Values estimated by a neural network for materials that may not exist (not simulated directly).

We ran ML-DFT-r2SCAN on Ru3Hf on amorphous SiO2 (remark: a learned potential made the glass; this method failed a lab check) and found that its effective work function is 4.2 eV.

When a film of largely disordered Zn3Ir on a-ZrO2, interfacial oxygen 2 nm⁻² is calculated with ML-DFT-r2SCAN (remark: a learned potential made the glass; this method failed a lab check), the effective work function is 4.3 eV.